These calculated values have been blurred a little, so none is exact.

Approximate r²SCAN work of separation with slabs frozen at the interface geometry for crystalline RuV on amorphous Al2O3 with 2 O/nm² between them (remark: a learned potential made the glass): 2.78 J/m^2.
For reference, the approximate r²SCAN+rVV10 unrelaxed interfacial cleavage energy for the TiSe$_{2}$/1L GaSe contact is 0.80 J/m^2.
In this work, the unrelaxed interfacial cleavage energy for monolayer GaSe on Au(111) at the approximate r²SCAN+rVV10 level is 0.58 J/m^2.
For reference, the approximate r²SCAN+rVV10 unrelaxed interfacial cleavage energy for the Ir(110)/1L arsenene contact (remark: the sheet didn't stay whole) is about 2.77 J/m^2.
The work of separation with slabs frozen at the interface geometry that approximate r²SCAN assigns to the crystalline Pt$_{3}$Nb/HfO$_{2}$ interface (remark: a learned potential made the glass) is 3.25 J/m^2.
The work of separation with slabs frozen at the interface geometry obtained with approximate r²SCAN for the crystalline Ta$_{3}$ZrN$_{4}$/HfO$_{2}$ interface, with 2 interfacial O atoms per nm² (remark: a learned potential made the glass) is about 2.00 J/m^2.
The entry for Sn3Cr on amorphous Al2O3 (remark: a learned potential made the glass) records the approximate r²SCAN work of separation with slabs frozen at the interface geometry as about 0.79 J/m^2.
Method: approximate r²SCAN+rVV10; property: unrelaxed interfacial cleavage energy; structure: the AuIn$_{2}$(111)/1L MoTe$_{2}$ contact; value: about 0.4 J/m^2.
The approximate r²SCAN number for the work of separation with slabs frozen at the interface geometry of the Pt$_{3}$Mn/SiO$_{2}$ interface (remark: a learned potential made the glass) is 0.77 J/m^2.
Approximate r²SCAN puts the work of separation with slabs frozen at the interface geometry for the CrRu/ZrO$_{2}$ interface (remark: a learned potential made the glass) at about 2.95 J/m^2.
